# Values estimated by a neural network for real and hypothetical materials

When the (10-14) surface of GaHf2(PO4)3 in R-3c (from the bulk band edges) is calculated with ML-r²SCAN, the ionization energy is 6.80 eV.